Formula; Symmetry; Case; Method; Result
Sc-In-Pt-Rh compound Sc7In28Pt4Rh; P63/mmc, hexagonal; -; ML-r2SCAN; K_0 75 GPa
Al2 Au1 In1 Te6 Zn2; C2/m, monoclinic; absolute temperature 300 K; ML-r2SCAN; isotopically pure κ_ph 0.96 W/mK